Estimates for ideal, clean interfaces

ZrB12(111) deposited on Mo2C(010) by surrogate r2SCAN+rVV10 => work of separation W_sep 5.29 J/m²
YF3(111)–Sr(111) interface by surrogate r2SCAN+rVV10 (remark: this method failed a lab check: a work of adhesion's change between two substrates) => work of separation W_sep 0.8 J/m²